Estimates, from a fitted model

compound | ML-estimated atomic volume Ω [Å³ per atom]
FeMnSr3O6 13.51
AsSSeF9 16.10
Ca0.5Sr0.5NiGa0.97N0.94 15.92
CeIn0.12Ge1.88Os2 (I4/mmm) 18.20
Ca3KIrO6 13.43
K2Al0.6In2.4CuSe6 28.5
Ge0.8Sn0.2C (P6_3mc, No. 186) 12.74
HgCs2H10N2O8 12.21
Ca0.75Sr0.25H2 12.78
BiCuLiP2O11 12.96
LaAg4Sb3 23.3
AgH4SeC6N2F3 12.17
LaO 17.13
TiSiPd 14.73
LaNaP4O12 13.16
GaLiH8C4Br4 15.92
Cu0.99Pt0.01BIr 11.69
Li2Gd2Cd2Se5S 24.1
Eu3Nd2ClO7 16.01
GaSrGeH 19.60
Na2Be2H4NF7 10.56
ZnP4 18.55
CuH2C2N4 (Pnnm) 10.93
H8SiC4S2Cl2 13.79